Machine-learning estimates, not calculations

hexagonal Nb2AlC (0001)/cubic Si (100) interface by ML-predicted r²SCAN+rVV10 (remark: this method failed a lab check: work of separation) => work of separation per unit area 3.94 J/m²
Cmcm ScSi(001) on Fd-3m LuRh2(111) by ML-predicted r²SCAN+rVV10 => work of separation per unit area 3.87 J/m²
P63/mmc Co(0001) on Pnma Pt3Ge2(001) by ML-predicted r²SCAN+rVV10 => work of separation per unit area 2.66 J/m²
P41212 SiO2(101) on R-3m B(10-11) by ML-predicted r²SCAN+rVV10 => work of separation per unit area 2.56 J/m²